These calculated values have been blurred a little, so none is exact

According to approximate HSE06, Nb on Hf's site next to Si on Hf's site in monoclinic HfO2 (P21/c) has a +1/0 level, VBM-referenced of 3.88 eV.
At the approximate HSE06 level, arsenic substituting for silicon next to a carbon atom at an interstitial site in 4H-SiC shows a fixed-charge binding energy for As_Si(+1) + C_i(+2) → As_Si–C_i(+3) of -1.24 eV.